{"formula": "Ru3Sb on amorphous HfO2", "xc": "ML-DFT (r2SCAN)", "remark": "a learned potential made the glass; this method failed a lab check", "EWF [eV]": 4.50}